crystalline Pd3Zr on amorphous SiO2 was studied in ML-DFT (r2SCAN) (remark: a learned potential made the glass), where its unrelaxed interfacial separation energy per unit area equals 1.58 J m-2.
Within ML-DFT (r2SCAN), MoNi on amorphous Al2O3 with 2 O/nm² between them (remark: a learned potential made the glass) is found to have an unrelaxed interfacial separation energy per unit area of 2.03 J m-2.